Estimates, from a fitted model

For each compound: ML-estimated Debye temperature [K]; ML-estimated mean atomic volume [Å³ per atom]
Au0.15Cu0.15Te0.665Se0.035 186 27
LaSi2.97H0.03Ir 382 17.9
La3Sb4Pd4 232 24
Ce2Re3P5 337 17.3
Zr2GaCo2Sb 350 16.9
MgB6Mo14Pd3 432 12.9
HgBa5Sn10H4 196 27
MnPt2 296 14.7
Cr0.87Fe0.13 571 12.0
NbPtTiVY 266 18.5
Hf4.3Fe0.7P 276 18.6
AlErMn 303 19.6
Cs0.96Rb0.04 40.7 110
YbZn0.6Al0.4Ge 257 20
K5AgAs2 (space group P63/mmc) 191 34
Li9Mg2Y 294 22